Q: What does ML-r2SCAN give for rhombohedral ScRuNi$_{2}$Sn$_{2}$ in R3m?
A: The plasma frequency is 3.37 eV.

Task: estimate the ML-r2SCAN result for orthorhombic La$_{2}$Se$_{5}$ in Pbcn.
Answer: ε$_{∞}$ 12.7

Task: estimate the ML-r2SCAN+rVV10 result for P63/mmc Hf3Al3C5(0001) on Fdd2 Sr3As4(010) (remark: this method failed a lab check).
Answer: work of separation (WoS) 1.47 J m⁻²

Task: estimate the ML-r2SCAN result for the (01-1) surface of Mg8TiSn7N16 in P1.
Answer: E$_{vac}$ − E$_{VBM}$ 4.73 eV

Task: estimate the ML-r2SCAN with HSE06 band edges result for a zirconium interstitial ($\mathrm{Zr_{i}}$) in monoclinic Na$_{2}$MgZrS$_{4}$ in P2/m (remark: further charges may be stable).
Answer: (0/-) CTL above the VBM 2.29 eV

Task: estimate the ML model of a dielectric-dependent hybrid+SOC result for the β-Ga$_{2}$O$_{3}$/β-AlGaO$_{3}$ heterojunction (substrate: β-Ga$_{2}$O$_{3}$($\bar{2}$01)) (remark: this method failed a lab check).
Answer: VBO (β-Ga$_{2}$O$_{3}$ − β-AlGaO$_{3}$) 0.18 eV

Task: estimate the ML-r2SCAN result for cubic Tc$_{2}$FeCo in F$\bar{4}$3m.
Answer: formation energy from the elements 0.14 eV per atom

Q: What does ML-r2SCAN, quasi-harmonic to first order give for monoclinic Ba$_{4}$Mg$_{3}$Ga$_{6}$Pd$_{4}$ in C2/m?
A: The α$_{V}$/3 at 300 K (r2SCAN) is 17.5 ×10⁻⁶ K⁻¹.